Estimates, from a fitted model

Columns: ML-estimated elastic constant C11 [GPa]; ML-estimated coefficient of thermal expansion [10⁻⁶/K]; ML-estimated thermal conductivity [W/(m K)]; ML-estimated bulk modulus B [gigapascals]
cubic Rb₄Si₂₃ (Pm-3n): 149 8.9 12.1 80
ZrC₁₂: 508 5.3 57 190
Ce0.8Nd0.2: 32.6 7.5 8.1 24
HoB6: 463 6.1 42.6 170
Sc0.95Ti0.05: 96 10.7 11.4 57
BaRbF3: 71 22.9 1.89 38
cubic NiNbTi (Im-3m): 230 9.8 11.7 170
TlNiF3: 135 17.6 2.47 80
Fe₀.₁Pt₀.₉: 337 9.7 33.0 270
PdPb₃F₈: 80 19.1 1.00 61
BiAs: 98 12.7 6.3 44
Ba5P3O12F: 107 14.9 1.71 74
Nb₀.₁₅Ti₀.₁₆₈V₀.₆₇₂Zr₂.₀₁: 132 8.3 7.6 100
In₃Ga₃.₈Al₀.₂Sb₇: 78 6.4 5.1 53
copper(II) iodide (CuI₂): 28.0 23.0 1.48 18
Hf3GaFeF18: 101 9.9 2.11 54
YRh₂B₂Sn: 260 9.1 13.9 170
Sr₀.₉₆Ce₀.₀₄: 17.7 23.4 16.7 12
Fm-3m KCsCl2: 37.2 39.6 1.51 17
Ba₃Ce₄SmRhO₁₂: 188 10.6 1.48 110
cubic Mo₃Sb₆.₃Te₀.₇ (Im-3m): 183 11.1 3.84 110
Fe₀.₄Mn₀.₆: 173 14.2 13.0 120
BaNaTaF8: 63 20.4 1.03 35
Mo5Si0.3Ge0.7B2: 462 7.7 20.3 270
cubic Ni₀.₂₅Pd₀.₇₅ (Fm-3m): 221 13.3 85 190
Fe₂.₉₂₅Ca₀.₀₆₀₇Sr₀.₀₂₀₃Mg₀.₀₆₉Al₁.₉Si₃O₁₂: 303 5.4 4.32 180
H₁.₉F₀.₁: 2.77 42.5 3.30 1.7
cubic LiIr₂ (Fd-3m): 276 9.4 20.4 200
Zn₂SnRh: 171 15.6 26.0 110
aluminium vanadate (AlVO₄): 253 6.9 4.45 120
Ga₇CoCu₂: 170 16.5 35.1 100
Mo₀.₉Rh₀.₁: 441 6.9 21.5 270